# Properties predicted by machine learning

crystal & symmetry & method & unscreened plasma energy of free electrons [eV] \\
\hline
SrCoCr$_{2}$ & P4/mmm, tetragonal & ML-r2SCAN & 3.0 \\
CdMn$_{2}$N$_{2}$ & I4/mmm, tetragonal & ML-r2SCAN & 2.9 \\
AlTaB & Cmcm, orthorhombic & ML-r2SCAN & 5.0 \\
V$_{2}$NbSe$_{4}$S$_{2}$ & P3m1, trigonal & ML-r2SCAN+rVV10 & 1.3 \\
Bi$_{2}$CuHf$_{6}$ & I4$_{1}$md, tetragonal & ML-r2SCAN & 2.9 \\
RuNi$_{3}$La$_{2}$Sb$_{4}$ & Pmmn, orthorhombic & ML-r2SCAN & 3.0 \\
Os$_{2}$Ba$_{3}$LiSb$_{9}$ & P6$_{3}$/mmc, hexagonal & ML-r2SCAN & 1.9 \\
AuRu$_{3}$La$_{2}$Sb$_{4}$ & P-4m2, tetragonal & ML-r2SCAN & 3.6 \\